## Ni26Pt5AuSnGe30B (space group Pm)
ML-r2SCAN results
bulk modulus: 150 GPa

## C₆H₁₅BrN₃NaO₃ (space group P31c)
ML-r2SCAN+rVV10 results
bulk modulus: 19.8 GPa